Machine-learning estimates, not calculations

We ran estimated r²SCAN+rVV10 on Os(0001) on N-ended TaN(10−12) (tungsten carbide structure) (remark: this method has passed no lab check, and failed one on pairs that react) and found that its work of separation (WoS) is 3.1 J/m².
When C2/c Cu6Sn5(100) on Pm-3m ScPt(110) is calculated with estimated r²SCAN+rVV10, the work of interfacial separation is 2.1 J/m².
When a film of cubic LiBr(100) on tetragonal ZnAl2Se4(100) is calculated with estimated r²SCAN+rVV10, the work of interfacial separation is 0.2 J/m².
When a film of hexagonal PtSn(10-10) on hexagonal Hf2S(10-10) is calculated with estimated r²SCAN+rVV10, the work of interfacial separation is 1.8 J/m².
When a film of cubic CoSi2(111) on cubic TiRu(111) is calculated with estimated r²SCAN+rVV10, the work of interfacial separation is 4.2 J/m².
When a film of cubic TbHg(100) on cubic Rb2O(100) is calculated with estimated r²SCAN+rVV10 (remark: this method failed a lab check: work of separation), the work of interfacial separation is 1 J/m².
We ran estimated r²SCAN+rVV10 on Pnma Cr3C2(001) on I4/mmm MoSi2(110) and found that its work of interfacial separation is 4.5 J/m².
When a film of hexagonal Hf(10-11) on cubic Cs(110) is calculated with estimated r²SCAN+rVV10, the work of interfacial separation is 0.8 J/m².
We ran estimated r²SCAN+rVV10 on a film of tetragonal Ba4Sb2O(001) on cubic KF(100) and found that its work of interfacial separation is 0.4 J/m².
We ran estimated r²SCAN+rVV10 on a film of tetragonal MoB(001) on trigonal Ta2C(01-11) and found that its work of interfacial separation is 4.4 J/m².
When an Al(111) coating on VC(110) (rock salt structure) is calculated with estimated r²SCAN+rVV10 (remark: this method has passed no lab check, and failed one on pairs that react), the work of separation (WoS) is 3.6 J/m².
When Im-3m Nb(110) on P63/mcm Ta5N6(0001) is calculated with estimated r²SCAN+rVV10, the work of interfacial separation is 2.4 J/m².